Learned estimates of DFT results (not first-principles results):

We ran ML-DFT (r2SCAN) on Pb3 Sc2 Se12 Sn3 (Pmc21, No. 26) and found that its Poisson's ratio is 0.264.
We ran ML-DFT (r2SCAN) on Ge1 Ru1 Ti1 (Pnma, No. 62) and found that its Poisson's ratio is 0.343.
We ran ML-r²SCAN+rVV10 on NbH10Si4OS2Cl3 (P1) and found that its Poisson's ratio is 0.274.
When Au1 Bi4 Ni1 Sn2 (Pmn21, No. 31) is calculated with ML-r²SCAN+rVV10, the Poisson's ratio is 0.379.
When Sr2CaLa3AlPd7 (P1) is calculated with ML-DFT (r2SCAN), the Poisson's ratio is 0.352.
We ran ML-DFT (r2SCAN) on BaPtV6 (P4/mmm) and found that its Poisson's ratio is 0.282.
When Ba5 Cr1 N5 (C2/m, No. 12) is calculated with ML-r²SCAN+rVV10, the Poisson's ratio is 0.281.
When MgTiO3 (Pnma) is calculated with ML-r²SCAN+U, the Poisson's ratio is 0.257.
When Ca6 La1 Mn2 N12 P3 (Cmcm, No. 63) is calculated with ML-DFT (r2SCAN), the Poisson's ratio is 0.266.
When palladium monogermanide (Pnma, No. 62) is calculated with ML-DFT (r2SCAN), the Poisson's ratio is 0.327.
When Ca2 Cu1 Pt1 (Amm2, No. 38) is calculated with ML-DFT (r2SCAN), the Poisson's ratio is 0.283.
We ran ML-DFT (r2SCAN) on MgAg6Cu (P-6m2) and found that its Poisson's ratio is 0.371.
We ran ML-DFT (r2SCAN) on O2 Pr1 Rb1 (I41/amd, No. 141) and found that its Poisson's ratio is 0.288.
We ran ML-DFT (r2SCAN) on Ni5 Sc4 Ti1 (P4/mmm, No. 123) and found that its Poisson's ratio is 0.325.
When La8Y4Sb9As3 (I4/mmm) is calculated with ML-r²SCAN+rVV10, the Poisson's ratio is 0.261.
We ran ML-DFT (r2SCAN) on Lu2SiO5 (P21/c) and found that its Poisson's ratio is 0.299.
When Ta7Al28Ga3AgRh35 (Cm) is calculated with ML-DFT (r2SCAN), the Poisson's ratio is 0.311.
When Nb2ScCrO4 (P-3m1) is calculated with ML-r²SCAN+U, the Poisson's ratio is 0.283.
We ran ML-DFT (r2SCAN) on Ge2 La1 Mo1 Pd1 (I-4m2, No. 119) and found that its Poisson's ratio is 0.301.
We ran ML-DFT (r2SCAN) on Bi1 Mo1 Ti4 (C2/m, No. 12) and found that its Poisson's ratio is 0.282.
When Au1 Rh6 Sc5 (Immm, No. 71) is calculated with ML-DFT (r2SCAN), the Poisson's ratio is 0.332.
When Bi2 Fe2 O5 (P-1, No. 2) is calculated with ML-r²SCAN+U, the Poisson's ratio is 0.316.
When Ca2RhIr3Cu4 (P21/m) is calculated with ML-DFT (r2SCAN), the Poisson's ratio is 0.341.
When Bi1 Cu2 Np1 O6 (P-1, No. 2) is calculated with ML-DFT (r2SCAN), the Poisson's ratio is 0.302.
When Ba3Mg3Al8Ir4 (Imm2) is calculated with ML-DFT (r2SCAN), the Poisson's ratio is 0.276.
When Cs1 Dy1 Se2 (R-3m, No. 166) is calculated with ML-r²SCAN+rVV10, the Poisson's ratio is 0.247.
When Pt1 S6 Ti2 (P-31m, No. 162) is calculated with ML-r²SCAN+rVV10, the Poisson's ratio is 0.250.
We ran ML-r²SCAN+U on Fe1 O6 P1 Ru1 (P-31c, No. 163) and found that its Poisson's ratio is 0.283.
We ran ML-DFT (r2SCAN) on C2 Lu2 O4 Zr3 (P-3m1, No. 164) and found that its Poisson's ratio is 0.255.
We ran ML-DFT (r2SCAN) on Ag1 Al6 Zn1 (Amm2, No. 38) and found that its Poisson's ratio is 0.337.
When Cu2 H8 N4 O12 S3 (P2/c, No. 13) is calculated with ML-r²SCAN+rVV10, the Poisson's ratio is 0.294.
We ran ML-DFT (r2SCAN) on Lu4 O12 Th3 (Fdd2, No. 43) and found that its Poisson's ratio is 0.310.